Estimates for ideal, clean interfaces

{"compound": "YOF(01-12) on Y3TaO7(110)", "method": "ML-estimated r²SCAN+rVV10", "work of separation [J/m²]": 2.12}
{"compound": "Ir(001) in contact with NbC(110) (rock salt structure)", "method": "ML-estimated r²SCAN+rVV10", "remark": "this method has passed no lab check, and failed one on pairs that react", "work of separation [J/m²]": 5.44}
{"compound": "Lu2Si2O7(010) on AgScO2(01-12)", "method": "ML-estimated r²SCAN+rVV10", "work of separation [J/m²]": 1.54}
{"compound": "Ta2Se3(10-1) on HfO2(001) (Pbca)", "method": "ML-estimated r²SCAN+rVV10", "remark": "this method failed a lab check: work of separation", "work of separation [J/m²]": 0.45}
{"compound": "R-3m Ca2Pt3O8(0001) on Pn-3m Cu2O(111)", "method": "ML-estimated r²SCAN+rVV10", "work of separation [J/m²]": 0.86}
{"compound": "NdMg2(100) on Rh(100)", "method": "ML-estimated r²SCAN+rVV10", "work of separation [J/m²]": 4.11}
{"compound": "TmAu(100) on Ca3VN3(100)", "method": "ML-estimated r²SCAN+rVV10", "remark": "this method failed a lab check: work of separation", "work of separation [J/m²]": 1.56}
{"compound": "Pm-3m NdCd(110) on P63mc ZnO(11-20)", "method": "ML-estimated r²SCAN+rVV10", "remark": "this method failed a lab check: work of separation", "work of separation [J/m²]": 2.22}
{"compound": "HfTe2(0001) on AlN(10-10)", "method": "ML-estimated r²SCAN+rVV10", "remark": "this method failed a lab check: work of separation", "work of separation [J/m²]": 0.51}
{"compound": "Be(0001) on LaOBr(001) (matlockite structure)", "method": "ML-estimated r²SCAN+rVV10", "remark": "this method failed a lab check: a work of adhesion's change between two substrates", "work of separation [J/m²]": 0.19}
{"compound": "PdCoO2(01-12) on CoAl(110)", "method": "ML-estimated r²SCAN+rVV10", "work of separation [J/m²]": 2.88}
{"compound": "Pm-3m ScPd3(111) on P63/mmc MnAs(10-10)", "method": "ML-estimated r²SCAN+rVV10", "work of separation [J/m²]": 2.23}
{"compound": "Co2MnSn(100) on Zr5Si3(10-10)", "method": "ML-estimated r²SCAN+rVV10", "work of separation [J/m²]": 4.43}
{"compound": "Ba3TiS5(001) on LaP(100)", "method": "ML-estimated r²SCAN+rVV10", "work of separation [J/m²]": 0.61}
{"compound": "NdHg(100) on AlTi4N3(0001)", "method": "ML-estimated r²SCAN+rVV10", "work of separation [J/m²]": 3.02}
{"compound": "Pm-3m PrHg(111) on Fm-3m BaSe(100)", "method": "ML-estimated r²SCAN+rVV10", "remark": "this method failed a lab check: work of separation", "work of separation [J/m²]": 0.84}
{"compound": "MgAg(111) on Y2C(0001)", "method": "ML-estimated r²SCAN+rVV10", "work of separation [J/m²]": 2.05}
{"compound": "TiSi2(010) (Fddd) on PbF2(110)", "method": "ML-estimated r²SCAN+rVV10", "remark": "this method failed a lab check: work of separation", "work of separation [J/m²]": 0.92}
{"compound": "ScSe(100) on Sb2Te3(0001)", "method": "ML-estimated r²SCAN+rVV10", "remark": "this method failed a lab check: work of separation", "work of separation [J/m²]": 0.6}
{"compound": "TaB(111) on AgInSe2(101)", "method": "ML-estimated r²SCAN+rVV10", "remark": "this method failed a lab check: work of separation", "work of separation [J/m²]": 1.91}
{"compound": "δ-NbN(100) on Bi2O2Se(103)", "method": "ML-estimated r²SCAN+rVV10", "remark": "this method failed a lab check: work of separation", "work of separation [J/m²]": 1.52}
{"compound": "I41/amd WB(001) on P63/mmc Tc(10-10)", "method": "ML-estimated r²SCAN+rVV10", "work of separation [J/m²]": 5.41}
{"compound": "Ir2P(110) on Si(100)", "method": "ML-estimated r²SCAN+rVV10", "remark": "this method failed a lab check: work of separation", "work of separation [J/m²]": 3.76}
{"compound": "Pm-3m TbMg(100) on Pnma GeSe(001)", "method": "ML-estimated r²SCAN+rVV10", "remark": "this method failed a lab check: work of separation", "work of separation [J/m²]": 2.89}